Surrogate-model predictions

At the ML-predicted r2SCAN+rVV10 level, P-3m1 SiTe2(0001) on P63/mcm Zr5Al3C(10-10) shows a work of separation of 2.2 J/m².

According to ML-predicted r2SCAN+rVV10, Fm-3m LiF(100) on Pnma AlO2H(100) has a work of separation of 0.4 J/m².

At the ML-predicted r2SCAN+rVV10 level, PdSb₂ (100)/TaSi₂ (10-10) shows a work of separation of 2.1 J/m².

According to ML-predicted r2SCAN+rVV10, TiAl₃ (101)/Co₂AlSi₂ (0001) has a work of separation of 3.5 J/m².

According to ML-predicted r2SCAN+rVV10, Ti₂InN (0001)/CaZn₂P₂ (0001) (remark: this method failed a lab check: work of separation) has a work of separation of 2.9 J/m².

According to ML-predicted r2SCAN+rVV10, I4/mcm Mo5Si3(101) on P63/mmc Mg(0001) has a work of separation of 2.4 J/m².

At the ML-predicted r2SCAN+rVV10 level, HoTe (100)/RbF (100) (remark: this method failed a lab check: work of separation) shows a work of separation of 0.4 J/m².

According to ML-predicted r2SCAN+rVV10, TeO₂ (101)/LuNiSb (110) has a work of separation of 1.7 J/m².

At the ML-predicted r2SCAN+rVV10 level, HfSi (001)/BaF₂ (111) (remark: this method failed a lab check: work of separation) shows a work of separation of 1.1 J/m².

According to ML-predicted r2SCAN+rVV10, β-W (100)/Sb₂S₃ (100) (remark: this method failed a lab check: work of separation) has a work of separation of 2.9 J/m².

At the ML-predicted r2SCAN+rVV10 level, B₆O (01-12)/c-BN (100) shows a work of separation of 4.1 J/m².

According to ML-predicted r2SCAN+rVV10, RuAl(110) on MoN(0001) (δ-MoN structure) (remark: this method has passed no lab check, and failed one on pairs that react) has a work of separation of 3.5 J/m².

At the ML-predicted r2SCAN+rVV10 level, Na (110)/FeNi (001) shows a work of separation of 1.2 J/m².

At the ML-predicted r2SCAN+rVV10 level, Ti₃Al (10-10)/Tm (10-11) shows a work of separation of 3 J/m².

According to ML-predicted r2SCAN+rVV10, Fddd TiSi2(111) on P63/mmc Ti(0001) has a work of separation of 3.9 J/m².

According to ML-predicted r2SCAN+rVV10, Mg (0001)/Sr₃P₂O₈ (0001) (remark: this method failed a lab check: work of separation) has a work of separation of 0.4 J/m².

At the ML-predicted r2SCAN+rVV10 level, I4/mmm MoSi2(001) on I4/mmm NbPd3(112) shows a work of separation of 3.9 J/m².

According to ML-predicted r2SCAN+rVV10, Tm₂O₂S (0001)/Ca₃AsN (110) has a work of separation of 1.2 J/m².

At the ML-predicted r2SCAN+rVV10 level, ScNi₂ (111)/HfH₂ (112) shows a work of separation of 3.2 J/m².

At the ML-predicted r2SCAN+rVV10 level, Ag₃Sn (001)/NiS (10-11) shows a work of separation of 1.4 J/m².

According to ML-predicted r2SCAN+rVV10, BaF₂ (110)/AgInSe₂ (110) has a work of separation of 0.6 J/m².

According to ML-predicted r2SCAN+rVV10, Pm-3m TbMg(100) on P63/mmc Hf(10-10) has a work of separation of 2.7 J/m².

According to ML-predicted r2SCAN+rVV10, the La (001)–ZrO₂ (111) (baddeleyite type) interface (remark: this method failed a lab check: a work of adhesion's change between two substrates) has a work of separation of 1.4 J/m².

According to ML-predicted r2SCAN+rVV10, ZrOS (110)/KTaO₃ (110) has a work of separation of 1.4 J/m².